# Estimates from a network trained on simulations for known or invented materials (not calculations)

Calculations on CaTh2Zn3Ga2Ge2Ir2 (Amm2) with ML-r2SCAN yield an elastic constant (C11) of 166 GPa. Calculations on tetragonal Ru2LaAsP (No. 107) with ML-r2SCAN yield an elastic constant (C11) of 267 GPa. With ML-r2SCAN, we obtain for monoclinic PtVTi2 (No. 12) an elastic constant (C11) of 257 GPa. With ML-r2SCAN, we obtain for Co3NiP4 (Pm) an elastic constant (C11) of 330 GPa. With ML-r2SCAN, we obtain for LaCu4P2 (P42/mnm) an elastic constant (C11) of 192 GPa. With ML-r2SCAN, we obtain for CaIn6Sn5 (Immm) an elastic constant (C11) of 59 GPa. Calculations on SnAl12 (I4/mmm) with ML-r2SCAN yield an elastic constant (C11) of 121 GPa. Calculations on tetragonal Al11Hf11SrBa (No. 141) with ML-r2SCAN yield an elastic constant (C11) of 182 GPa. Calculations on monoclinic Al12GeRu3Au4 (No. 6) with ML-r2SCAN yield an elastic constant (C11) of 231 GPa. Calculations on trigonal Ni2Cu2Sc3As4 (No. 143) with ML-r2SCAN yield an elastic constant (C11) of 200 GPa. Calculations on monoclinic Sr5MnN6 (No. 12) with ML-r2SCAN yield an elastic constant (C11) of 136 GPa. Calculations on trigonal Ga3Ti9O2 (No. 164) with ML-r2SCAN yield an elastic constant (C11) of 249 GPa. With ML-r2SCAN, we obtain for orthorhombic OsCdGe (No. 62) an elastic constant (C11) of 216 GPa. Calculations on monoclinic Sn2Zn2Sb3As (No. 5) with ML-r2SCAN+rVV10 yield an elastic constant (C11) of 88 GPa. With ML-r2SCAN, we obtain for monoclinic Zn6NbMn2 (No. 6) an elastic constant (C11) of 194 GPa. Calculations on orthorhombic HfGaCuPd (No. 47) with ML-r2SCAN yield an elastic constant (C11) of 186 GPa. Calculations on tetragonal GaZnMg2Nb (No. 107) with ML-r2SCAN yield an elastic constant (C11) of 153 GPa. Calculations on rhombohedral TlBr3O9 (No. 148) with ML-r2SCAN+rVV10 yield an elastic constant (C11) of 50 GPa. With ML-r2SCAN+rVV10, we obtain for monoclinic C3H9Cl3InOP (No. 9) an elastic constant (C11) of 16 GPa. Calculations on LiMn(CO3)F (P-6c2) with ML-r2SCAN+U yield an elastic constant (C11) of 147 GPa. With ML-r2SCAN, we obtain for Sc2Pt5GaB2 (P4/mbm) an elastic constant (C11) of 286 GPa. With ML-r2SCAN, we obtain for Sm2ThCoS2 (P63/mmc) an elastic constant (C11) of 143 GPa. With ML-r2SCAN, we obtain for Hf3Cr2B6 (Cmmm) an elastic constant (C11) of 500 GPa. With ML-r2SCAN, we obtain for Au5In2P2 (C2/m) an elastic constant (C11) of 113 GPa. With ML-r2SCAN, we obtain for CaRuSiSe5 (Pmmn) an elastic constant (C11) of 79 GPa. With ML-r2SCAN, we obtain for CoSi6Ni2P3 (P3m1) an elastic constant (C11) of 242 GPa. With ML-r2SCAN, we obtain for tetragonal PtCo2Al3Ti15Hf15 (No. 123) an elastic constant (C11) of 181 GPa. Calculations on monoclinic In3Ni2Y2 (No. 12) with ML-r2SCAN yield an elastic constant (C11) of 129 GPa. With ML-r2SCAN, we obtain for orthorhombic CrLa3Ge3 (No. 44) an elastic constant (C11) of 111 GPa. With ML-r2SCAN, we obtain for tetragonal Al4Ni (No. 87) an elastic constant (C11) of 171 GPa. Calculations on cubic Sc5La10Sr7Ba14 (No. 229) with ML-r2SCAN yield an elastic constant (C11) of 26 GPa. Calculations on orthorhombic Zn4RhCa (No. 63) with ML-r2SCAN yield an elastic constant (C11) of 110 GPa.